## trigonal strontium metaantimonate (11-20)/rhombohedral iridium trifluoride (01-12) interface
ML-r²SCAN+rVV10 with HSE06 band edges results
conduction offset (film less substrate): -0.68 eV